Machine-learning estimates, not calculations

compound & theory & remark & work of separation [J/m²] \\
\hline
Pm-3m NbO(110) on P63/mmc CaIn2P2(10-10) & ML-estimated r2SCAN+rVV10 & this method failed a lab check: work of separation & 1.07 \\
CoGa3(100) deposited on Au(100) & ML-estimated r2SCAN+rVV10 & - & 2.45 \\
CuAl(001) deposited on HfRu(100) & ML-estimated r2SCAN+rVV10 & - & 4.42 \\
Y(0001) on TiSi2(111) (C54 structure) & ML-estimated r2SCAN+rVV10 & this method has passed no lab check, and failed one on pairs that react & 2.94 \\
PtIn2(110) deposited on CaBr2(110) & ML-estimated r2SCAN+rVV10 & this method failed a lab check: work of separation & 0.34 \\
P-31c Ti3O(0001) on P63/mmc Cr2AlC(0001) & ML-estimated r2SCAN+rVV10 & - & 5.82 \\
HoTl(100) deposited on Th(100) & ML-estimated r2SCAN+rVV10 & - & 2.33 \\
TaTe2(20-1) deposited on Ta2GaC(0001) & ML-estimated r2SCAN+rVV10 & - & 1.76 \\
Zr(10-11) deposited on TiS3(10-1) & ML-estimated r2SCAN+rVV10 & this method failed a lab check: work of separation & 4.74 \\
LiTl(110) deposited on CdUO4(010) & ML-estimated r2SCAN+rVV10 & this method failed a lab check: work of separation & 1.32 \\
Ba2PbO4(001) deposited on SrCN2(01-12) & ML-estimated r2SCAN+rVV10 & - & 0.61 \\
Ba3SnO(100) deposited on ErMg(110) & ML-estimated r2SCAN+rVV10 & - & 1.39 \\
MgGeN2(010) deposited on SiGe(110) & ML-estimated r2SCAN+rVV10 & - & 2.36 \\
Im-3m W(110) on Pnma SnS(100) & ML-estimated r2SCAN+rVV10 & this method failed a lab check: work of separation & 1.9 \\
P63/mmc Al5C3N(0001) on Fm-3m LiF(100) & ML-estimated r2SCAN+rVV10 & - & 0.59 \\
Co2MnSi(111) deposited on Sc5Ge3(0001) & ML-estimated r2SCAN+rVV10 & - & 3.66 \\
Nb3Si2(110) deposited on SrHg(110) & ML-estimated r2SCAN+rVV10 & - & 2.33 \\
LaMg(100) deposited on BaHBr(001) & ML-estimated r2SCAN+rVV10 & this method failed a lab check: work of separation & 0.39 \\
P-62m TaN(10-11) on Pm-3m TmMg(110) & ML-estimated r2SCAN+rVV10 & - & 3.25 \\
Ru2Si(001) deposited on Cu3Al(001) & ML-estimated r2SCAN+rVV10 & - & 3.96 \\
monoclinic MoO2(10-1) deposited on Ni3S2(21-31) & ML-estimated r2SCAN+rVV10 & - & 0.44 \\
Y(0001)/B-terminated ScB2(0001) (aluminium diboride type) & ML-estimated r2SCAN+rVV10 & this method has passed no lab check, and failed one on pairs that react & 5.26 \\
Rb2TeCl6(111) deposited on InN(0001)A & ML-estimated r2SCAN+rVV10 & - & 0.71 \\
I-4 Ni3P(100) on Pm-3m RuAl(110) & ML-estimated r2SCAN+rVV10 & - & 4.08 \\
Fm-3m Co2MnGe(111) on Fm-3m LaMg3(111) & ML-estimated r2SCAN+rVV10 & - & 3.34 \\
SmRh(100) deposited on KHoS2(0001) & ML-estimated r2SCAN+rVV10 & this method failed a lab check: work of separation & 0.82 \\
TiW(110) [bcc (110)] deposited on ZnSe(110) & ML-estimated r2SCAN+rVV10 & this method failed a lab check: work of separation & 2.25 \\
Ac(100) deposited on Cr3C2(001) & ML-estimated r2SCAN+rVV10 & - & 2.76 \\
HfRu(100) deposited on RbSmO2(10-14) & ML-estimated r2SCAN+rVV10 & this method failed a lab check: work of separation & 1.45 \\
Pm-3m YZn(100) on I4/mmm Gd2BiO2(101) & ML-estimated r2SCAN+rVV10 & - & 2.37 \\
Cu3Au(100) deposited on hexagonal GaN(11-20) & ML-estimated r2SCAN+rVV10 & this method failed a lab check: work of separation & 2.08 \\
Ca(001)/LaGaO3(100) (orthorhombic perovskite type) & ML-estimated r2SCAN+rVV10 & this method failed a lab check: a work of adhesion's change between two substrates & 2.18 \\